Mg₄Ta₂O₉ (0001) [P-3c1] on an InBAs₂ (010) [Pmc2₁] [wurtzite (10-10)] substrate | ML-r²SCAN+rVV10 with HSE06 band edges | valence band offset ΔE_v (positive if lower in InBAs₂) -2.03 eV